Surrogate-model predictions

formula	symmetry	system	theory	remark	result
beta-Si3N4	-	La at a Si site paired with an extra, interstitial O atom	ML-predicted HSE06	shallow levels aren't counted	0/-1 ionization level above the VBM 1.39 eV
alpha-quartz SiO2	P3221	complex of an Al atom occupying a Si site and interstitial Li	surrogate HSE06	-	binding energy (positive if they attract) (Al_Si(-1) + Li_i(+1) → Al_Si–Li_i(0)) 1.28 eV
Pt	-	Ag_Pt with a neighbouring V_Pt, fcc	ML-estimated r2SCAN	-	migration energy 1.47 eV
BN	P63/mmc	interstitial Au diffusion, hexagonal, charge 0	estimated HSE06	-	diffusion barrier 0.2 eV
tetragonal SrTiO3	-	In_Sr-S_O complex	surrogate HSE06	shallow levels aren't counted	energy of the +3/+1 transition above the valence band top 1.5 eV
wurtzite AlN	P63mc	nearest-neighbour pair of As substituting for N and substitutional Mn on the Al site	surrogate HSE06	shallow levels aren't counted	E(0/-1) − E_VBM 3.01 eV
wurtzite BeO	-	substitutional Cl on the O sublattice diffusing with a O vacancy, q = +3	estimated r2SCAN	-	migration enthalpy 2.65 eV
monoclinic HfO2	-	Ba occupying one Hf site as a nearest neighbour of the Re_Hf substitutional defect	surrogate HSE06	shallow levels aren't counted	+1/0 level relative to the VBM 2.4 eV
theta-Al2O3	C2/m	first-neighbour pair formed by one Ge atom in place of a host Al atom and a vacancy left by a missing Al atom	ML-estimated HSE06	-	binding energy (positive if they attract) (Ge_Al(+1) + v_Al(-3) → Ge_Al–v_Al(-2)) 1.58 eV
HfZrO4	Pc	Sr_Hf-Ti_Hf complex, an ordered alloy	ML-HSE06	shallow levels aren't counted	thermodynamic charge transition level (0/-2) from the valence band 1.36 eV
bixbyite Y2O3	-	B replacing an Y atom paired with N substituting for O	ML-estimated HSE06	shallow levels aren't counted	energy of the +4/+3 transition below the conduction band bottom 4.56 eV
4H-SiC	-	Ge_Si-O_Si pair	estimated HSE06	-	energy gain upon Ge_Si(0) + O_Si(-2) → Ge_Si–O_Si(-2) 0.26 eV
InP	F-43m	-1 state of Nb substituting In and migrating via a In vacancy, zinc-blende	ML-r2SCAN	-	migration barrier 1.76 eV
Ge-I	-	Zn on Ge's site next to interstitial Na	surrogate HSE06	-	energy released by the reaction Zn_Ge(-2) + Na_i(+1) → Zn_Ge–Na_i(-1) 0.71 eV
silicon	-	Y_Si-V_Si pair, q = -1	ML-estimated r2SCAN	-	diffusion barrier 2.54 eV
monoclinic Ga2O3	-	arsenic atom occupying an oxygen site paired with molybdenum on the gallium site	ML-estimated HSE06	-	binding energy evaluated at mid-gap 0.74 eV